Estimated by a model fitted to DFT

When Se on O's site next to Zn on Si's site in α-quartz SiO2 in P3221 is calculated with ML-DFT-HSE06 (remark: shallow levels aren't counted), the transition level above valence band (-1/-2) is 4.55 eV.

When N on O's site next to interstitial Na in HfO2 in Pca21 is calculated with ML-estimated DFT-HSE06, the binding energy (positive if they attract) (between neutral defects) is 4.09 eV.

When a defect pair of a silver atom occupying a silicon lattice site and interstitial carbon (Ag_Si–C_i) in 3C-SiC is calculated with ML-predicted DFT-HSE06 (remark: shallow levels aren't counted), the transition level above valence band (0/-1) is 1.39 eV.

We ran estimated DFT-HSE06 on a defect pair of a zinc atom occupying a zirconium lattice site and interstitial oxygen (Zn_Zr–O_i) in baddeleyite (ZrO2) (remark: shallow levels aren't counted) and found that its transition level above valence band (-2/-4) is 2.91 eV.